These calculated values have been blurred a little, so none is exact

The P_Si-Ti_Si complex in beta-Si3N4 in P63/m was studied in approximate HSE06, where its 0/-2 level, VBM-referenced equals 4.2 eV. Within approximate HSE06, the B_C-H_i pair in 4H-SiC in P63mc is found to have a fixed-charge binding energy (q = 0) of 1.4 eV.